Calculated results with some random noise added

Compound	Case	Method	Remark	Result
monoclinic ZrO2	nearest-neighbour configuration of a single Al atom replacing Zr and substitutional La on the Zr site	approximate HSE06	the host may rearrange around Al_Zr–La_Zr(0)	transition level above valence band (0/-2) 1.42 eV
m-HfO2	nearest-neighbour pair of Zr at a site normally held by Hf and substitutional Ba on the Hf site	approximate HSE06	the host may rearrange around Ba_Hf–Zr_Hf(0); the host may rearrange around Ba_Hf(0)	binding energy (positive if they attract) (Ba_Hf(0) + Zr_Hf(0) → Ba_Hf–Zr_Hf(0)) -0.18 eV